Estimates from a network trained on simulations for materials that may not exist (not first-principles results).

Within ML-r2SCAN, Ti in Cu at 650 K is found to have a free energy of segregation to grain boundaries of -0.43 eV.